Rough figures, taken from calculations and perturbed at random

m-hafnium dioxide, S–W defect pair (SO–WHf) | approximate HSE06 (remark: a level of S_O–W_Hf may be missing) | (0/−1) acceptor level above the valence band 4.17 eV